Estimated by a model fitted to DFT

- gallium nitride, Ca–C complex (Ca$_\text{Ga}$–C$_\text{Ga}$): ML-estimated HSE06 hybrid DFT association energy (C$_\text{Ga}^{+1}$ + Ca$_\text{Ga}^{0}$ ⇌ (C$_\text{Ga}$-Ca$_\text{Ga}$)$^{+1}$, positive means attraction) 1.52 eV
- A-type lanthanum oxide, Li–Nb complex (Li$_\text{i}$–Nb$_\text{La}$): ML-predicted HSE06 hybrid DFT association energy (neutral defects, positive means attraction) 0.62 eV
- zinc-blende Si$_{0.5}$Ge$_{0.5}$, Co–Br complex (Co$_\text{Ge}$–Br$_\text{Ge}$), alloy in an ordered configuration: ML-predicted HSE06 hybrid DFT association energy (E$_F$ at the VBM, positive means attraction) 0.26 eV
- alpha-quartz silica (space group P3$_2$21), Sn–K complex (Sn$_\text{Si}$–K$_\text{Si}$): estimated HSE06 hybrid DFT association energy (K$_\text{Si}^{-2}$ + Sn$_\text{Si}^{0}$ ⇌ (K$_\text{Si}$-Sn$_\text{Si}$)$^{-2}$, positive means attraction) 0.42 eV